Estimates, from a fitted model

For each compound: ML-estimated bandgap [electron-volts]; ML-estimated formation energy [eV per atom]; ML-estimated characteristic Debye temperature [kelvin]
Sb0.27Bi1.6Pb0.08S3.05 1.2, -0.31, 190
AgAl0.96Ga0.04Te2 2.2, -0.43, 190
HgCl0.02Br0.98 2.7, -0.54, 110
RuSi0.32Ge0.68 0.21, -0.46, 410
Cs6Na7Zr3CrTe14 1.3, -1.10, 130
CuGa0.38In0.62Se2 1.2, -0.54, 240
Al0.7Sc0.3Sb 0.9, -0.46, 260
CoSe3Tl4 0.8, -0.34, 120
Cl9Cs3La2 6.9, -2.59, 170
Cs4Se4Ti 2.5, -1.45, 120
Te0.9In2S2.1 2.0, -0.65, 180
Rb2Cd3In2Si2Se11 2.4, -0.83, 170
NaO8Rb3W2 5.6, -2.33, 230
RbGe0.97Ti0.03B3O7 5.0, -2.48, 460
CsPd 1.7, -0.08, 110
Ga10OS14 3.1, -1.05, 310
Bi6Ca3O16Si2 3.3, -2.17, 300
TlMg0.02P0.98 0.56, 0.01, 200
K3Mg2S6Tb3Te2 2.7, -1.87, 250
CdNO2Ti 2.3, -1.85, 440
BaBr5Ce9S24Si6 2.6, -1.87, 260
Sr3OsO5Br2 1.3, -2.38, 250
AgF11LiZr2 2.8, -3.32, 280
Ge2Mg4SSe11Zn4 2.5, -0.94, 250